Machine-learning estimates for known or invented materials.

Calculations on a (11-21)-oriented Zr6Ga2Al surface in P-62m with ML-DFT (r2SCAN) yield a work function Φ of 3.85 eV.
Calculations on a (30-32)-oriented La10Ge3Bi3 surface in P-62m with ML-DFT-PBEsol yield a work function Φ of 3.00 eV.